# Surrogate-model predictions (not simulated directly)

Mg2Er/F-terminated diamond(111) contact; ML-r²SCAN with HSE06 band edges (remark: this method failed a lab check; 4f levels left out); n-SBH: 0.46 eV
Sr5Si3 on H-terminated diamond(001); ML-r²SCAN with HSE06 band edges (remark: this method failed a lab check); n-SBH: 3.33 eV
ScNi2Ga/c-BN(110) contact; ML-r²SCAN with HSE06 band edges (remark: this method failed a lab check); n-SBH: 2.75 eV
VRh/Si(110) contact, with Pt segregated at the interface; ML-r²SCAN with HSE06 band edges (remark: this method failed a lab check); n-SBH: 0.67 eV